Machine-learning estimates, not calculations

With surrogate HSE06, we obtain for Al on Si's site next to Zn on C's site in 3C-SiC a defect-pair binding energy for Al_Si(-1) + Zn_C(0) → Al_Si–Zn_C(-1) of 0.52 eV.
With estimated HSE06, we obtain for the 1NN complex of Na on the Hf sublattice with substitutional Fe on the Hf site in monoclinic HfO2 [P21/c] a fixed-charge binding energy (q = -4) of -0.42 eV.
Calculations on iron substituting for gallium paired with strontium at a gallium site in β-Ga2O3 with ML-estimated HSE06 yield a binding energy (positive if they attract) (Fe_Ga(0) + Sr_Ga(-1) → Fe_Ga–Sr_Ga(-1)) of 0.07 eV.
Calculations on the nearest-neighbour configuration of As substituting for N and the F interstitial in wurtzite GaN [P63mc] with ML-predicted HSE06 yield a fixed-charge binding energy (q = +2) of 1.42 eV.